# Machine-learning estimates (not calculations)

ML-DFT (r2SCAN) predicts that tetragonal MgCl₂ in P4₂/mnm, no. 136 has a Debye characteristic temperature from the first moment of the phonon spectrum of 378 K.